According to ML-r2SCAN+U, Sr2Fe3HP6O22 (P-1, triclinic) has a largest sphere-integrated spin magnetic moment of 4.11 μ_B.